Neural-network predictions for real and hypothetical materials (not first-principles results)

ML-r2SCAN+rVV10 with HSE06 band edges predicts that the I41/amd LuPO4(100)/Pca21 HfO2(210) heterointerface has a valence offset (film less substrate) of -0.89 eV.
ML-DD-RSH-CAM predicts that a Nd vacancy defect in Rb5Nd4Si4O16F (I-4, #82) (remark: further charges may be stable; 4f levels left out) has a transition level above valence band (0/-1) of 2.45 eV.
an ML model of the study of a defect (r2SCAN, against HSE06's band edges) predicts that Sb on S's site in Ag6ZrO4(SO4) (I41/amd) (remark: further charges may be stable) has a defect's formation energy in mid-gap, under the growth that favours it of 1.58 eV.
ML-r2SCAN meta-GGA gives a (110)-oriented surface of Rh2O (P42/mnm, #136) a work function of 5.08 eV.
an ML model of a learned potential gives silicon lanthanum tantalum oxide glass (Si0.8La0.11Ta0.09O1.99) a density of 3.06 g/cm³.
ML-r2SCAN with HSE06 band edges predicts that interstitial Ca in SrCaP2 (P-62m) (in the growth that favours it most) (remark: further charges may be stable) has a formation energy with Fermi level in mid gap of 2.72 eV.
ML-r2SCAN+rVV10 predicts that Cd2GeS4 (I-42m, #121) has a mean lattice thermal conductivity with one isotope of each element at 300 K by the Boltzmann equation in r2SCAN of 4.2 W/(m K).
ML-r2SCAN+rVV10 with HSE06 band edges predicts that Pmc21 AlGaN2(100) [wurtzite (11-20)] on P63mc InN(10-10) has a valence offset (film less substrate) of -0.79 eV.
ML-HSE06 hybrid DFT predicts that a (10-14)-oriented surface of CaV2O6 (P-3, #147) (from the bulk band edges) has an ionization potential of 8.74 eV.
ML-r2SCAN meta-GGA predicts that the (11-20) surface of Zn3MnO4 (P3m1) has an ionization potential of 4.96 eV.
ML-B3LYP predicts that Ti8Fe2Ge2O23 (Imm2) has an electronic permittivity of 5.20.
ML-r2SCAN and PBEsol+U predicts that CeAsTe (P213, #198) has a static dielectric constant of 27.6.
ML-r2SCAN+rVV10 with HSE06 band edges predicts that Al replacing Ge in Ge3As4 (P-43m, #215) (remark: further charges may be stable) has a transition level above valence band (0/-1) of 0.02 eV.
ML-r2SCAN+rVV10 gives amorphous Al74Si14B12 oxide (remark: a learned potential made the glass) a density of 2.92 g/cm³.
ML-r2SCAN meta-GGA predicts that a (110)-oriented surface of BeAlBO4 (Cmcm, #63) has an ionization potential of 7.12 eV.
ML-r2SCAN+rVV10 predicts that ZnMnAl4Te8 (F-43m, #216) (remark: without LO-TO splitting) has a highest zone-center phonon of 320 cm-1.
ML-RPBE gives the (001) surface of FrSc5S8 (C2/m) an adsorption energy of O by RPBE of 1.34 eV.
ML-r2SCAN+rVV10 gives C2/m TaAs2(20-1) on P4/mbm V3B2(110), fit 3 (remark: this method failed a lab check) a work of separation of 3.88 J/m².
ML-r2SCAN+rVV10 with HSE06 band edges gives a P-3m1 Ta2C(0001)/P63mc AlN(10-10) stack, fit 3 (remark: this method failed a lab check) an electron barrier of 2.54 eV.
ML-r2SCAN meta-GGA gives BaSr5Mg2Al6Ga9 (P4/nmm, #129) a shear modulus of 32.8 GPa.
ML-r2SCAN with HSE06 band edges predicts that Al replacing Ge in K2GeF6 (P-3m1, #164) (remark: further charges may be stable) has a transition level above valence band (0/-1) of 3.47 eV.
an ML model of a dielectric-dependent hybrid + SOC predicts that BaTi0.75Zr0.25O3/LaLu0.75Sc0.25O3 grown on NdScO3(001) (remark: this method failed a lab check) has a hole barrier from the first layer into the second of -0.41 eV.
ML-HSE06 + SOC predicts that Al0.1875Ga0.8125As0.4375P0.5625/ZnTe0.25Se0.75 grown on In0.1875Al0.8125As(001) (remark: this method failed a lab check) has an electron barrier from the first layer into the second of -0.02 eV.
an ML model of a dielectric-dependent hybrid + SOC predicts that SrTiO3/AgNbO3 grown on LaGaO3(001) (remark: this method failed a lab check) has a hole barrier from the first layer into the second of -0.70 eV.
ML-r2SCAN meta-GGA predicts that Ti7B3 (P21/m, #11) has a mean linear thermal expansion at 300 K of 6.8 ppm/K.
ML-r2SCAN meta-GGA gives a (110)-oriented surface of NaAg3Pd6N (Pnnm, #58) an adsorption energy of O by r2SCAN of 0.91 eV.
ML-r2SCAN+rVV10 gives BaIF (P4/nmm, #129) (remark: without LO-TO splitting) a highest zone-center phonon of 250 cm-1.
ML-r2SCAN with HSE06 band edges gives ScPd in contact with GaP(001) (remark: this method failed a lab check) an electron barrier of 0.85 eV.
ML-r2SCAN meta-GGA gives Ni3Ir2RuPt6 (P4/mmm, #123) a predicted band gap of 0.00 eV.
ML-r2SCAN meta-GGA predicts that the (01-11) surface of SrCaMn2Sb2H2 (P3m1) has a surface energy of 0.63 J/m2.
ML-r2SCAN with HSE06's shift predicts that amorphous Si44In17Te39 (remark: a learned potential made the glass; this method failed a lab check) has a predicted Tauc gap of 0.69 eV.
ML-r2SCAN+rVV10 gives R-3m KNdS2(10-14)/Fd-3m Si(100), fit 3 (remark: this method failed a lab check) a work of separation of 0.93 J/m².